Estimated by a model fitted to DFT

## monoclinic ZrO2, tantalum incorporated on the zirconium sublattice next to a copper interstitial defect
ML-HSE06 results
remark: shallow levels aren't counted
charge-state transition level (0/+1) referenced to the VBM: 4.4 eV

## wurtzite GaN in P63mc, Mg on Ga's site next to interstitial Fe
ML-estimated HSE06 results
binding energy of the complex for Mg_Ga (q = -1) + Fe_i (q = +3) -> (Mg_Ga–Fe_i) (q = +2) (positive means attraction): 2 eV

## zinc-blende GaSb in F-43m, Al on Ga's site next to Be on Ga's site
surrogate HSE06 results
binding energy of the complex for p-type limit, EF = Ev (positive means attraction): -0.02 eV

## zincblende AlAs, Sn_i diffusion, +4 charge state
estimated r2SCAN results
migration barrier: 2.25 eV

## cubic C in No. 227, copper interstitial defect next to an oxygen interstitial defect
ML-HSE06 results
binding energy of the complex for Cu_i (q = +1) + O_i (q = 0) -> (Cu_i–O_i) (q = +1) (positive means attraction): 1.04 eV

## monoclinic HfO2 in P21/c, Li on Hf's site next to interstitial Cr
ML-HSE06 results
remark: shallow levels aren't counted
charge-state transition level (0/+1) referenced to the VBM: 1.73 eV

## 3C-SiC in F-43m, In on Si's site next to P on C's site
ML-HSE06 results
remark: shallow levels aren't counted
charge-state transition level (0/+1) referenced to the VBM: 0.05 eV

## 2H-WS2 in No. 194, boron incorporated on the tungsten sublattice next to a sulfur-site vacancy
estimated HSE06 results
remark: shallow levels aren't counted
charge-state transition level (-2/0) referenced to the VBM: 0.67 eV

## diamond-cubic Si, diffusion of silicon-site platinum via silicon vacancies, neutral
ML-predicted r2SCAN results
migration barrier: 1.39 eV

## anatase TiO2 in I41/amd, Fe on Ti's site next to Sc on Ti's site
estimated HSE06 results
remark: shallow levels aren't counted
charge-state transition level (-1/0) referenced to the VBM: 1.25 eV

## corundum Al2O3, Mn_i diffusion, +2 charge state
estimated r2SCAN results
migration barrier: 3.57 eV

## β-Ga2O3, sulfur incorporated on the oxygen sublattice next to a nitrogen interstitial defect
surrogate HSE06 results
remark: shallow levels aren't counted
charge-state transition level (+1/+3) referenced to the VBM: 1.7 eV

## zincblende InP, Ru_i diffusion, neutral
ML-estimated r2SCAN results
migration barrier: 0.92 eV

## rhombohedral LaAlO3, Hf_i diffusion, +4 charge state
ML-predicted r2SCAN results
migration barrier: 2.33 eV

## quartz (SiO2) in No. 154, cadmium incorporated on the silicon sublattice next to tin incorporated on the silicon sublattice
estimated HSE06 results
remark: shallow levels aren't counted
charge-state transition level (-2/-1) referenced to the VBM: 3.06 eV

## ZnTe in F-43m, C on Zn's site next to interstitial Co
ML-predicted HSE06 results
remark: shallow levels aren't counted
charge-state transition level (+1/+3) under the CBM: 1.92 eV